Surrogate-model predictions

formula & method & remark & result \\
\hline
R-3m B6O(0001) on Fddd RuAl2(001) & ML-predicted r2SCAN+rVV10 & - & interface separation energy 3.48 J/m2 \\
F-43m BeTe(110) deposited on F-43m InP(100) & ML-predicted r2SCAN+rVV10 & - & interface separation energy 1.03 J/m2 \\
Im-3m Ta(100) deposited on C2/c CaGa$_{4}$O$_{7}$(100) & ML-predicted r2SCAN+rVV10 & this method failed a lab check: work of separation & interface separation energy 3.02 J/m2 \\
RuAl(110) on Al2O3(01−12) (corundum structure) & ML-predicted r2SCAN+rVV10 & this method failed a lab check: a work of adhesion's change between two substrates & work of interfacial separation per unit area 1.5 J/m2 \\
P6$_{3}$mc Ru$_{7}$B$_{3}$(0001) deposited on Fm-3m Ir(111) & ML-predicted r2SCAN+rVV10 & - & interface separation energy 5.18 J/m2 \\
TiN(001)/B-terminated aluminium diboride-type ScB$_{2}$(11−21) & ML-predicted r2SCAN+rVV10 & this method has passed no lab check, and failed one on pairs that react & work of interfacial separation per unit area 2.02 J/m2 \\
CoAl(110)/BN(0001) (layered boron nitride type) & ML-predicted r2SCAN+rVV10 & this method failed its lab check & work of interfacial separation per unit area 0.23 J/m2 \\
Pm-3m ErMg(100) deposited on Fddd BaAu$_{2}$P$_{4}$(001) & ML-predicted r2SCAN+rVV10 & this method failed a lab check: work of separation & interface separation energy 2.92 J/m2 \\
Pnma Nb$_{2}$C(100) deposited on Pm-3m FeCo(110) & ML-predicted r2SCAN+rVV10 & - & interface separation energy 3.3 J/m2 \\
Im-3m Mo(111) deposited on R-3m CdCl$_{2}$(0001) & ML-predicted r2SCAN+rVV10 & this method failed a lab check: work of separation & interface separation energy 0.61 J/m2 \\
Pb(001)/MoSi-terminated A15-type Mo$_{3}$Si(001) & ML-predicted r2SCAN+rVV10 & this method has passed no lab check, and failed one on pairs that react & work of interfacial separation per unit area 1.74 J/m2 \\
Fd-3m SrPd$_{2}$(100) deposited on Pnma SrSnO$_{3}$(010) & ML-predicted r2SCAN+rVV10 & this method failed a lab check: work of separation & interface separation energy 2.09 J/m2 \\
Pmmn Cu$_{3}$Sn(021) deposited on P6$_{3}$mc BeO(10-10) & ML-predicted r2SCAN+rVV10 & this method failed a lab check: work of separation & interface separation energy 0.96 J/m2 \\
R-3m NaInSe$_{2}$(01-12) deposited on Ibam Ba$_{2}$ZnBi$_{2}$(011) & ML-predicted r2SCAN+rVV10 & - & interface separation energy 0.83 J/m2 \\
Pm-3m ThTe(110) deposited on Pm-3m KZnF$_{3}$(110) & ML-predicted r2SCAN+rVV10 & this method failed a lab check: work of separation & interface separation energy 1.29 J/m2 \\
In(101)/Ca-terminated orthorhombic perovskite-type CaTiO$_{3}$(010) & ML-predicted r2SCAN+rVV10 & this method failed a lab check: a work of adhesion's change between two substrates & work of interfacial separation per unit area 0.56 J/m2 \\